Compound; Space group; System; Theory; Ionisation energy [eV]
RhTiSbO6; P42nm; (110) surface, from the bulk band edges; ML-HSE06 hybrid DFT; 7.90
(100) tetragonal NiWO4 surface; I4_1md, No. 109; from the bulk band edges; ML-r²SCAN+U; 7.64
(100) tetragonal BeNiO2 surface; I4_1/amd, No. 141; from the bulk band edges; ML-r²SCAN+U; 5.65
Li4Ca2MgHf2N6; C2/m; (20-1) surface, from the bulk band edges; ML-r2SCAN meta-GGA; 3.10
(001) monoclinic TlAlP2O7 surface; P2_1/c, No. 14; from the bulk band edges; ML-HSE06 hybrid DFT; 7.99
Ba3AlN3; P21/c; (10-1) surface, from the bulk band edges; ML-HSE06 hybrid DFT; 1.99
(10-11) rhombohedral Tl3AlO6 surface; R-3, No. 148; from the bulk band edges; ML-HSE06 hybrid DFT; 7.07
(110) tetragonal Mg2SeO surface; I-42d, No. 122; from the bulk band edges; ML-HSE06 hybrid DFT; 6.38
Sc2Ge2SeS4; P-3m1; (01-12) surface, from the bulk band edges; ML-HSE06 hybrid DFT; 5.18
La2Sn2O7; P21; (001) surface, from the bulk band edges; ML-r2SCAN meta-GGA; 6.21
(010) orthorhombic TlGaO2(OH)2 surface; Ibam, No. 72; from the bulk band edges; ML-r2SCAN meta-GGA; 6.69
(001) triclinic Sr7CaTa4N12 surface; P-1, No. 2; from the bulk band edges; ML-r2SCAN meta-GGA; 3.34
(010) monoclinic K4Na2TeO6 surface; P2_1/c, No. 14; from the bulk band edges; ML-r2SCAN meta-GGA; 3.32
(110) monoclinic C4H10N2O10Zn surface; C2/c, No. 15; from the bulk band edges; ML-HSE06 hybrid DFT; 7.92
(112) tetragonal SrMn2As2 surface; I4/mmm, No. 139; from the bulk band edges; ML-HSE06 hybrid DFT; 4.24
(11-20) rhombohedral Sr3MnV2O10 surface; R3m, No. 160; from the bulk band edges; ML-HSE06 hybrid DFT; 7.65